SrCuGaSe₃ (P6₃/m, No. 176) was studied in ML-HSE06 hybrid DFT, where its total (electronic + ionic) dielectric constant equals 11.0. Within ML-r2SCAN+U and PBEsol+U, PtCrSbO6 (P42nm) is found to have a total (electronic + ionic) dielectric constant of 11.9. Within ML-r2SCAN meta-GGA, Fr₅MoO₄N (P1̄, No. 2) is found to have a total (electronic + ionic) dielectric constant of 11.8. Within ML-r2SCAN meta-GGA, CsVAg₂SeS₃ (P1, No. 1) is found to have a total (electronic + ionic) dielectric constant of 8.2.